Machine-learning estimates, not calculations

With estimated hybrid DFT (HSE06), we obtain for Y on Zr's site next to interstitial C in monoclinic ZrO2 in P21/c a binding energy (positive if they attract) (Y_Zr(-1) + C_i(+1) → Y_Zr–C_i(0)) of 0.47 eV.
With ML-predicted hybrid DFT (HSE06), we obtain for the Co_i–V_Zn complex in GaInO4Zn in P2/m, No. 10 (ordered alloy structure) (remark: shallow levels aren't counted) a transition level above valence band (+1/0) of 1.29 eV.